Surrogate-model predictions

[ML-HSE] SiC in P63mc, Nb migration by the vacancy mechanism, 4H, on Si's site, paired with a vacancy of Si, charge +2: migration barrier = 5.2 eV
[ML-estimated HSE] zinc-blende AlAs, N–vacancy pair moving on the As sublattice, 2- charge state: migration barrier = 2.65 eV